# ML estimates for known or invented materials

Calculations on NaSb0.5Ta0.5O3/CaSnO3 on Ba0.5Sr0.5Zr0.75Sn0.25O3(001) with an ML model of a dielectric-dependent hybrid + spin-orbit coupling (remark: this method failed a lab check) yield a hole barrier from the first layer into the second of 0.34 eV.
Calculations on Ba0.5Sr0.5Ti0.5Ge0.5O3/LaLu0.5Sc0.5O3 on LaSc0.5Lu0.5O3(001) with an ML model of a dielectric-dependent hybrid + spin-orbit coupling (remark: this method failed a lab check) yield a hole barrier from the first layer into the second of 0.04 eV.
Calculations on Ag0.5K0.5TaO3/Pb0.5Sr0.5SnO3 on SrTiO3(001) with an ML model of a dielectric-dependent hybrid + spin-orbit coupling (remark: this method failed a lab check) yield a hole barrier from the first layer into the second of -0.41 eV.
With an ML model of a dielectric-dependent hybrid + spin-orbit coupling, we obtain for β-Ga1.5Al0.5O3/β-Al0.5In0.25Ga1.25O3 on β-Al1.25Ga0.75O3(−201) (remark: this method failed a lab check) a hole barrier from the first layer into the second of -0.25 eV.
With an ML model of a dielectric-dependent hybrid + spin-orbit coupling, we obtain for β-Ga2O3/β-Al1.25Ga0.75O3 on β-Ga2O3(001) (remark: this method failed a lab check) a hole barrier from the first layer into the second of 0.19 eV.
With an ML model of a dielectric-dependent hybrid + spin-orbit coupling, we obtain for β-Ga1.25Al0.75O3/β-AlGaO3 on β-Al1.5In0.25Ga0.25O3(−201) (remark: this method failed a lab check) a hole barrier from the first layer into the second of 0.07 eV.
Calculations on KTaO3/PbHfO3 on LaGaO3(001) with an ML model of a dielectric-dependent hybrid + spin-orbit coupling (remark: this method failed a lab check) yield a hole barrier from the first layer into the second of -1.12 eV.
Calculations on AgNbO3/SrTi0.5Sn0.5O3 on CaTiO3(001) with an ML model of a dielectric-dependent hybrid + spin-orbit coupling (remark: this method failed a lab check) yield a hole barrier from the first layer into the second of 1.50 eV.
With an ML model of a dielectric-dependent hybrid + spin-orbit coupling, we obtain for Pb0.5Ca0.5HfO3/KTaO3 on CaHfO3(001) (remark: this method failed a lab check) a hole barrier from the first layer into the second of 1.12 eV.
With an ML model of a dielectric-dependent hybrid + spin-orbit coupling, we obtain for PbHfO3/LaSc0.75Al0.25O3 on Ba0.5Pb0.5Sn0.5Ti0.5O3(001) (remark: this method failed a lab check) a hole barrier from the first layer into the second of 0.75 eV.
Calculations on β-Ga2O3/β-Al1.5Ga0.5O3 on β-Al0.5In0.25Ga1.25O3(010) with an ML model of a dielectric-dependent hybrid + spin-orbit coupling (remark: this method failed a lab check) yield a hole barrier from the first layer into the second of 0.15 eV.
With an ML model of a dielectric-dependent hybrid + spin-orbit coupling, we obtain for β-In0.5Al1.5O3/β-In0.25Al0.75LuO3 on β-AlIn0.25Ga0.75O3(001) (remark: this method failed a lab check) a hole barrier from the first layer into the second of -0.57 eV.
With an ML model of a dielectric-dependent hybrid + spin-orbit coupling, we obtain for Sr0.5Pb0.5Ti0.75Ge0.25O3/KSbO3 on SrTiO3(001) (remark: this method failed a lab check) a hole barrier from the first layer into the second of 1.46 eV.
Calculations on Ba0.5Sr0.5HfO3/SrZrO3 on PbZr0.5Sn0.5O3(001) with an ML model of a dielectric-dependent hybrid + spin-orbit coupling (remark: this method failed a lab check) yield a hole barrier from the first layer into the second of 0.03 eV.
Calculations on β-AlGaO3/β-Al1.5In0.5O3 on β-Al1.5Ga0.5O3(001) with an ML model of a dielectric-dependent hybrid + spin-orbit coupling (remark: this method failed a lab check) yield a hole barrier from the first layer into the second of 0.00 eV.
Calculations on β-In0.25Ga1.75O3/β-Al1.25In0.5Ga0.25O3 on β-Al1.25In0.25Ga0.5O3(001) with an ML model of a dielectric-dependent hybrid + spin-orbit coupling (remark: this method failed a lab check) yield a hole barrier from the first layer into the second of 0.10 eV.